Rough figures, taken from calculations and perturbed at random.

We report the approximate HSE06 with spin–orbit coupling Ev(InAs) - Ev(CdSe) for the InAs/CdSe heterojunction on a (110) GaSb substrate as about 1.1 eV.
According to approximate HSE06 with spin–orbit coupling, the Ev(ZnSe) - Ev(Hg0.0625Zn0.9375S0.3125Se0.6875) for the ZnSe/Hg0.0625Zn0.9375S0.3125Se0.6875 heterojunction on a (110) ZnSe substrate equals about 0.13 eV.
Note that the approximate dielectric-dependent hybrid with spin–orbit coupling Ev(β-AlGaO3) - Ev(β-Al1.25Ga0.75O3) for β-AlGaO3/β-Al1.25Ga0.75O3 on β-Al1.25Ga0.75O3(010) (remark: this method failed a lab check: barrier for holes) is 0.07 eV.
Turning to the AlAs0.4375Sb0.5625/In0.5Al0.5As0.875Sb0.125 heterojunction on a (001) InAs0.875Sb0.125 substrate, the approximate HSE06 with spin–orbit coupling Ev(AlAs0.4375Sb0.5625) - Ev(In0.5Al0.5As0.875Sb0.125) amounts to 0.0 eV.
In the approximate HSE06 with spin–orbit coupling description of the In0.0625Al0.3125Ga0.625N/GaN heterojunction on a (0001) GaN substrate (remark: this method failed a lab check: barrier for holes), the Ev(In0.0625Al0.3125Ga0.625N) - Ev(GaN) is -0.2 eV.
For the PbHfO3/Sr0.5Ca0.5HfO3 heterojunction on a (001) PbHfO3 substrate, we find the approximate dielectric-dependent hybrid with spin–orbit coupling Ev(PbHfO3) - Ev(Sr0.5Ca0.5HfO3) to be about 1.2 eV.
Based on approximate HSE06 with spin–orbit coupling, the Ev(Zn0.25Cd0.25Mg0.5Te) - Ev(CdTe) for the Zn0.25Cd0.25Mg0.5Te/CdTe heterojunction on a (001) CdTe substrate is estimated at about -0.37 eV.
